Estimates for ideal, clean interfaces

crystal, functional, remark, result
Co(0001)/CaWO4(001) (scheelite structure) interface, ML-estimated r2SCAN+rVV10, this method failed a lab check: a work of adhesion's change between two substrates, interfacial cleavage energy 0.98 J m⁻²
hexagonal PdTe(0001)/tetragonal ZrO2(100), ML-estimated r2SCAN+rVV10, this method failed a lab check: work of separation, work of separation (WoS) 1.06 J m⁻²
Pm-3m TiTc(111) on Fd-3m Si(111), ML-estimated r2SCAN+rVV10, this method failed a lab check: work of separation, work of separation (WoS) 4.87 J m⁻²
hexagonal Ti3Al(10-10)/hexagonal NbN(10-10), ML-estimated r2SCAN+rVV10, -, work of separation (WoS) 3.94 J m⁻²
cubic CuI(110)/rhombohedral RbSmS2(10-14), ML-estimated r2SCAN+rVV10, -, work of separation (WoS) 0.51 J m⁻²
cubic FeNi3(100)/orthorhombic Ca2GeO4(100), ML-estimated r2SCAN+rVV10, this method failed a lab check: work of separation, work of separation (WoS) 0.85 J m⁻²
cubic YAg(100)/monoclinic TiS3(001), ML-estimated r2SCAN+rVV10, this method failed a lab check: work of separation, work of separation (WoS) 3.9 J m⁻²
hexagonal Nb2AlC(0001)/tetragonal NbPd3(112), ML-estimated r2SCAN+rVV10, -, work of separation (WoS) 4.59 J m⁻²
cubic LiZn(111)/cubic Cu(111), ML-estimated r2SCAN+rVV10, -, work of separation (WoS) 2.12 J m⁻²
cubic LaMg(100)/cubic Ti2C(100), ML-estimated r2SCAN+rVV10, -, work of separation (WoS) 1.87 J m⁻²
I4/mcm Pt3Ge(101) on I4/mmm TiH2(101), ML-estimated r2SCAN+rVV10, -, work of separation (WoS) 2.96 J m⁻²
tetragonal PdHg(101)/tetragonal Ni3P(100), ML-estimated r2SCAN+rVV10, -, work of separation (WoS) 2.37 J m⁻²
orthorhombic PtSi(100)/orthorhombic ZrGe(010), ML-estimated r2SCAN+rVV10, -, work of separation (WoS) 2.73 J m⁻²
P4/nmm LaCuOS(001) on Pm-3m KHgF3(100), ML-estimated r2SCAN+rVV10, -, work of separation (WoS) 1.42 J m⁻²
Pm-3m ZrRh3(111) on P63/mmc Hf(10-11), ML-estimated r2SCAN+rVV10, -, work of separation (WoS) 4.91 J m⁻²
trigonal Ta2N(10-10)/monoclinic TiS3(10-1), ML-estimated r2SCAN+rVV10, this method failed a lab check: work of separation, work of separation (WoS) 2.64 J m⁻²
hexagonal Ti2AlC(0001)/cubic NdSe(100), ML-estimated r2SCAN+rVV10, -, work of separation (WoS) 2.17 J m⁻²
monoclinic TaS3(10-1)/tetragonal Co2B(101), ML-estimated r2SCAN+rVV10, -, work of separation (WoS) 1.51 J m⁻²
orthorhombic Ti6Ge5(010)/tetragonal TiAl(001), ML-estimated r2SCAN+rVV10, -, work of separation (WoS) 4.1 J m⁻²
P6/mmm LaGa2(10-11) on I-42m Cu2HgSiTe4(110), ML-estimated r2SCAN+rVV10, this method failed a lab check: work of separation, work of separation (WoS) 1.38 J m⁻²
orthorhombic Sc2Te3(001)/orthorhombic LaLuO3(001), ML-estimated r2SCAN+rVV10, -, work of separation (WoS) 1.55 J m⁻²
cubic ZrO2(111)/monoclinic SrBiO3(011), ML-estimated r2SCAN+rVV10, -, work of separation (WoS) 0.85 J m⁻²
tetragonal TiAl3(101)/tetragonal InBi(001), ML-estimated r2SCAN+rVV10, -, work of separation (WoS) 1.64 J m⁻²
cubic VIr3(100)/tetragonal Cu2ZnSnS4(001), ML-estimated r2SCAN+rVV10, this method failed a lab check: work of separation, work of separation (WoS) 2.71 J m⁻²
cubic Cu(110)/trigonal PtSe2(0001), ML-estimated r2SCAN+rVV10, -, work of separation (WoS) 1.35 J m⁻²
cubic BeTe(110)/tetragonal SrTiN2(001), ML-estimated r2SCAN+rVV10, -, work of separation (WoS) 0.46 J m⁻²
cubic FeNi3(100)/cubic Si(100), ML-estimated r2SCAN+rVV10, this method failed a lab check: work of separation, work of separation (WoS) 3.63 J m⁻²
Fm-3m Al(111) on Pnma Ca2SiO4(010), ML-estimated r2SCAN+rVV10, this method failed a lab check: work of separation, work of separation (WoS) 1.03 J m⁻²
monoclinic NbAs2(20-1)/tetragonal AgYTe2(101), ML-estimated r2SCAN+rVV10, this method failed a lab check: work of separation, work of separation (WoS) 1.1 J m⁻²
hexagonal Pm(0001)/hexagonal YCu5(0001), ML-estimated r2SCAN+rVV10, -, work of separation (WoS) 2.79 J m⁻²
P63mc CdBr2(0001) on R-3m Al4C3(0001), ML-estimated r2SCAN+rVV10, -, work of separation (WoS) 0.28 J m⁻²
P63/mcm Zr5Al3C(10-11) on P4mm PbTiO3(210), ML-estimated r2SCAN+rVV10, this method failed a lab check: work of separation, work of separation (WoS) 2.57 J m⁻²